All results below come from a machine-learned surrogate that estimates what the named method would give; none is a calculation or measurement. Some random noise has been added.

At the ML-estimated r2SCAN level, the relaxed separation work for the Cu3Au(111)/Co2Si-type Ni2Si(101) stack with F impurities at 7.4e14 cm⁻² between the layers (remark: not checked against measurements) is 0.8 J/m2.
Modelling the Hf_i defect attached to a vacancy decorated with three Zn on adjacent substitutional sites in silicon with ML-estimated HSE06, one finds that the interstitial trapping energy (energy before capture minus energy after, neutral charge states throughout) is 2.5 eV.
For an interstitial Ta atom with one Cl atom in place of a host O atom as its nearest neighbour in rhombohedral LaAlO3, the ML-estimated HSE06 neutral-state binding energy is 0.14 eV.
For the overall binding energy for a monovacancy with one B and two C substituted in its first shell in Si (remark: all defects neutral), the ML-estimated HSE06 value is 1.1 eV.
Modelling the dopant-decorated vacancy BeB2V in silicon (remark: all defects neutral) with ML-estimated HSE06, one finds that the cumulative binding energy is about 2.7 eV.
In the case of Cr(110) in contact with NaTaO3(001) (orthorhombic perovskite structure) across an interface containing 3.9 atoms of Cl per square nanometre (remark: not checked against measurements), the work of separation from ML-estimated r2SCAN is about 0.3 J/m².
In the case of the B_Si substitutional defect where V3Ge (relaxed from COD 1538974) meets Si(001) (remark: an idealized interface), the energy of segregation (dopant at the optimal interface site minus dopant in the semiconductor) from ML-estimated r2SCAN is -1.6 eV.
For the segregation energy (final minus initial energy as the dopant leaves the semiconductor interior for the best interface site) for an interstitial Cr atom at the TiGe2/Si(111) interface (remark: an idealized interface), the ML-estimated r2SCAN value is -2.1 eV.
Note that the ML-estimated HSE06 association energy (energy released on pairing, with all species neutral) for an extra Cu atom between lattice sites and the Pt_i defect on neighbouring sites in TiO2 (P42/mnm) is 0.0 eV.
Note that the ML-estimated HSE06 defect-pair binding energy (all species neutral, positive for attraction) for W on the Si sublattice as a nearest neighbour of an interstitial Hf atom in silicon is 2.7 eV.
In this work, the total complex binding energy (summed formation energies of the neutral constituents minus that of the neutral cluster) for the SiC2V cluster in germanium at the ML-estimated HSE06 level is 0.1 eV.
Our ML-estimated r2SCAN+rVV10 estimate of the work of separation (relaxed, with the impurity staying on whichever surface gives the lower energy) for a layer of CuAu(101) on a substrate of rock salt-type NaF(001) with 7.2 O atoms per square nanometre sandwiched between them (remark: this method failed a lab check: a work of adhesion's change between two substrates) is 0.4 J/m2.
Question: For the interface between W(110) and Al2SiO5(001) (andalusite structure) containing 3.3e14 P atoms per square centimetre (remark: not checked against measurements), what is the relaxed work of separation (impurity left on the energetically preferred surface) in ML-estimated r2SCAN? Answer: 0.74 J/m².
With ML-estimated r2SCAN+rVV10, the work of separation (relaxed, with the impurity staying on whichever surface gives the lower energy) for YF3(001) (β-YF3 structure) covered first with B at 8.0 atoms per nm² and then with Ru(0001) (remark: this method failed a lab check: a work of adhesion's change between two substrates) is 1.2 J/m².
ML-estimated r2SCAN predicts the interfacial dopant segregation energy for an extra Hf atom between lattice sites where Y meets Si(001) (remark: an idealized interface) to be about -2.2 eV.
